Surrogate-model predictions

When an extra, interstitial C atom next to interstitial N in monoclinic ZrO2 is calculated with estimated HSE06, the binding energy in the neutral charge state is 2.45 eV. When the P_O-Cl_i pair in beta-Ga2O3 is calculated with ML-predicted HSE06 (remark: shallow levels aren't counted), the -1/-2 level, VBM-referenced is 4.05 eV.